crystal	method	remark	electron injection barrier [eV]
PtTe2 monolayer contacted by RhTe2	ML-r2SCAN+rVV10 with HSE06 band edges	this method failed a lab check	0.74
Sb2Te3 monolayer contacted by 1T-TaSe2	ML-r2SCAN+rVV10 with HSE06 band edges	this method failed a lab check	0.39
MoSSe monolayer (S side down) contacted by HfN (100)	ML-r2SCAN+rVV10 with HSE06 band edges	this method failed a lab check	0.36
ZrSe3 monolayer contacted by ZrSiS	ML-r2SCAN+rVV10 with HSE06 band edges	this method failed a lab check	0.39
ZrNCl monolayer contacted by W (110)	ML-r2SCAN+rVV10 with HSE06 band edges	this method failed a lab check	0.08
GeS monolayer contacted by RuO2 (110)	ML-r2SCAN+rVV10 with HSE06 band edges	this method failed a lab check	1.50
monolayer PtS2 on Ir(110)	ML-r2SCAN+rVV10 with HSE06 band edges	this method failed a lab check	1.27
arsenene monolayer contacted by Ag (110)	ML-r2SCAN+rVV10 with HSE06 band edges	this method failed a lab check	0.50
PtS2 monolayer contacted by NiSi2 (110)	ML-r2SCAN+rVV10 with HSE06 band edges	this method failed a lab check	0.90
ZrS3 monolayer contacted by Rh (100)	ML-r2SCAN+rVV10 with HSE06 band edges	this method failed a lab check	0.31
WSSe monolayer (S side down) contacted by Sb (0001)	ML-r2SCAN+rVV10 with HSE06 band edges	this method failed a lab check	0.26
PtS2 monolayer contacted by Ru (0001)	ML-r2SCAN+rVV10 with HSE06 band edges	this method failed a lab check	1.26
PbI2 monolayer contacted by RuO2 (110)	ML-r2SCAN+rVV10 with HSE06 band edges	this method failed a lab check	1.17
BiOBr monolayer contacted by VTe2	ML-r2SCAN+rVV10 with HSE06 band edges	this method failed a lab check	-0.01
ZrS2 monolayer contacted by Ir (111)	ML-r2SCAN+rVV10 with HSE06 band edges	this method failed a lab check	0.67
ZrSe2 monolayer contacted by Rh (111)	ML-r2SCAN+rVV10 with HSE06 band edges	this method failed a lab check	0.41
SnS2 monolayer contacted by Sc (0001)	ML-r2SCAN+rVV10 with HSE06 band edges	this method failed a lab check	0.87
PdSe2 monolayer contacted by Pd (110)	ML-r2SCAN+rVV10 with HSE06 band edges	this method failed a lab check	1.05
SnSe2 monolayer contacted by Ru (10-10)	ML-r2SCAN+rVV10 with HSE06 band edges	this method failed a lab check	0.38
HfSe2 monolayer contacted by Ir (111)	ML-r2SCAN+rVV10 with HSE06 band edges	this method failed a lab check	0.43
monolayer InSe on MoSi2(110)	ML-r2SCAN+rVV10 with HSE06 band edges	this method failed a lab check	0.24
BiOBr monolayer contacted by Al (111)	ML-r2SCAN+rVV10 with HSE06 band edges	this method failed a lab check	-0.36
PtTe2 monolayer contacted by Mo (111)	ML-r2SCAN+rVV10 with HSE06 band edges	this method failed a lab check	1.14
Bi2Se3 monolayer contacted by Cu (100)	ML-r2SCAN+rVV10 with HSE06 band edges	this method failed a lab check	-0.80